Crystal  Space group  Case  Method  VBM depth below vacuum [eV]
Sr3Ti2O7  Pbam  (101) face, from the bulk band edges  ML-DFT (r2SCAN)  4.86